Estimates for ideal, clean interfaces

* Pm-3m LaSn3(100) on Fm-3m TaN(100): surrogate r2SCAN+rVV10 interface separation energy 1.52 J/m²
* tetragonal Ti<sub>3</sub>Ge(101) on a tetragonal TiAl(101) substrate: surrogate r2SCAN+rVV10 interface separation energy 3.44 J/m²
* rhombohedral NaTmS<sub>2</sub>(10-14) on a tetragonal BaTiO<sub>3</sub>(100) substrate: surrogate r2SCAN+rVV10 interface separation energy 1.74 J/m²
* TiN(110)/Ce(001) interface: surrogate r2SCAN+rVV10 (remark: this method has passed no lab check, and failed one on pairs that react) work of interfacial separation per unit area 3.43 J/m²
* cubic ZnSe(110) on a hexagonal InGaO<sub>3</sub>(0001) substrate: surrogate r2SCAN+rVV10 interface separation energy 1.08 J/m²
* P-6m2 InSe(0001) on P-31m SrSb2O6(11-20): surrogate r2SCAN+rVV10 interface separation energy 0.3 J/m²
* hexagonal Ti(0001) on a perovskite SrBiO<sub>3</sub>(011) substrate: surrogate r2SCAN+rVV10 (remark: this method failed a lab check: work of separation) interface separation energy 5.7 J/m²
* rhombohedral B<sub>6</sub>P(01-12) on a cubic GaAs(110) substrate: surrogate r2SCAN+rVV10 interface separation energy 1.67 J/m²
* Im-3m Nb(110) on Cmcm TlI(111): surrogate r2SCAN+rVV10 (remark: this method failed a lab check: work of separation) interface separation energy 1.24 J/m²
* cubic TaN(100) on a cubic RbCaF<sub>3</sub>(100) substrate: surrogate r2SCAN+rVV10 (remark: this method failed a lab check: work of separation) interface separation energy 1.39 J/m²
* LaGaO<sub>3</sub>(120)/Ta(110) interface: surrogate r2SCAN+rVV10 (remark: this method failed a lab check: a work of adhesion's change between two substrates) work of interfacial separation per unit area 2.61 J/m²
* MAX-phase Ti<sub>2</sub>AlN(0001) on a monoclinic In<sub>2</sub>Ge<sub>2</sub>O<sub>7</sub>(110) substrate: surrogate r2SCAN+rVV10 (remark: this method failed a lab check: work of separation) interface separation energy 4.25 J/m²
* Fm-3m ZrB12(100) on Pm-3n V3Si(100): surrogate r2SCAN+rVV10 interface separation energy 4.42 J/m²
* orthorhombic MoP<sub>2</sub>(010) on a B<sub>27</sub>-TiB(001) substrate: surrogate r2SCAN+rVV10 interface separation energy 2.88 J/m²
* cubic LiCl(100) on a perovskite NdScO<sub>3</sub>(101) substrate: surrogate r2SCAN+rVV10 interface separation energy 0.87 J/m²
* La(001) on TiO2(001) (anatase structure): surrogate r2SCAN+rVV10 (remark: this method failed a lab check: a work of adhesion's change between two substrates) work of interfacial separation per unit area 2.21 J/m²
* P63/mmc Mg(10-10) on Ibam Ti6Ge5(010): surrogate r2SCAN+rVV10 interface separation energy 1.72 J/m²
* cubic ScN(100) on a rock-salt MgO(100) substrate: surrogate r2SCAN+rVV10 interface separation energy 0.63 J/m²
* Ta-terminated Ta<sub>2</sub>N(0001)/Na(110) interface: surrogate r2SCAN+rVV10 (remark: this method has passed no lab check, and failed one on pairs that react) work of interfacial separation per unit area 1.61 J/m²
* β-W(111) on a hexagonal TaSi<sub>2</sub>(0001) substrate: surrogate r2SCAN+rVV10 interface separation energy 4.98 J/m²
* hcp Tl(10-10) on an orthorhombic Ti<sub>6</sub>Ge<sub>5</sub>(110) substrate: surrogate r2SCAN+rVV10 interface separation energy 1.48 J/m²
* anti-Ruddlesden-Popper Ca<sub>4</sub>P<sub>2</sub>O(001) on a trigonal BeF<sub>2</sub>(10-11) substrate: surrogate r2SCAN+rVV10 interface separation energy 0.89 J/m²
* cubic TaN(100) on a hexagonal LaZn<sub>5</sub>(11-21) substrate: surrogate r2SCAN+rVV10 interface separation energy 1.78 J/m²
* LaGaO<sub>3</sub>(120)/W(110) interface: surrogate r2SCAN+rVV10 (remark: this method failed a lab check: a work of adhesion's change between two substrates) work of interfacial separation per unit area 2.06 J/m²